These calculated values have been blurred a little, so none is exact.

[approximate r2SCAN meta-GGA] The migration barrier (in all three dimensions) for Fe interstitial migration in zinc-blende indium monophosphide (No. 216, +2 charge state, unpaired electrons: 4) is 1.10 eV.
For the metastable transition level above valence band (+2/+1) for a complex of Cl replacing O and a missing O atom (Cl_O–v_O) in wurtzite zinc monoxide (No. 186), the approximate HSE06 hybrid DFT value is about 0.39 eV.
As for Cmm2 V₂MoO₈(010) grown on P4₂/mmc platinum(II) sulfide (100), the valence offset (film less substrate) with approximate r2SCAN+rVV10 with HSE06 band edges comes out at -1.3 eV.
The predicted segregation energy from the bulk for Ga substituting for Si in atomic plane 1 of the interface between amorphous Ti₀.₅₀(Si,Ge)0.50 and Si₀.₅Ge₀.₅ (site 1, coordinated by 2 Ge and 2 Si, sample 11), using approximate r2SCAN (VASP, relaxed, k points: 6), is -0.33 eV.
Approximate HSE06+SOC hole barrier from the first layer into the second for the ZnSSe (Se content 31.25%)–Cd₀.₃₁₂₅Mg₀.₆₈₇₅S₀.₄₃₇₅Se₀.₅₆₂₅ heterointerface on a (001) GaAs substrate: about 0.24 eV.
The value we adopt for the approximate HSE06 hybrid DFT binding energy (positive if they attract) (between neutral defects) of a complex of Si replacing Hf and a missing Zr atom (Si_Hf–v_Zr) in monoclinic hafnium zirconate (No. 7, an ordered alloy) (remark: Si_Hf–v_Zr(0) can rearrange into a lower defect; the host may rearrange around Si_Hf–v_Zr(0); Si_Hf–v_Zr can rearrange into a lower defect; v_Zr(0) can rearrange into a lower defect; the host may rearrange around v_Zr(0); v_Zr can rearrange into a lower defect) is 0.60 eV.
The approximate HSE06 hybrid DFT number for the transition level below conduction band (+2/+1) of a complex of a substitutional Te impurity and a substitutional Te impurity (Te_Si–Te_Si) in c-elemental silicon is about 0.46 eV.
Evaluating the hole barrier from the lower sheet into the upper for MoO3 on MgAl2S4 (remark: unreliable, as it has next to no gap; this method failed a lab check: barrier for holes) with approximate r2SCAN+rVV10 with HSE06 band edges gives 1.7 eV.
The binding energy (positive if they attract) (Fermi level at the conduction band's bottom) that approximate HSE06 hybrid DFT assigns to a complex of Al replacing Ga and a Zn-on-Ga antisite (Al_Ga–Zn_Ga) in monoclinic indium gallium zinc oxide (No. 10, an ordered alloy) is 0.49 eV.
[approximate HSE06 hybrid DFT] The transition level above valence band (+2/+1) for a complex of Hf replacing Ga and N replacing O (Hf_Ga–N_O) in beta-gallium sesquioxide (No. 12) is about 1.61 eV.
What does approximate HSE06+SOC give for the shift of the electron barrier of P_i in the a-Ti₀.₅₀(Si,Ge)0.50 layer of a contact to Si₀.₅Ge₀.₅ (site 3, coordination 3 Ti + 1 Ge + 3 Si, sample 10)? about -0.06 eV.
In this work, the migration barrier (along [0 1 0]) for S interstitial migration in ordered crystalline indium gallium zinc oxide (No. 10, neutral) at the approximate r2SCAN meta-GGA level is 0.75 eV.
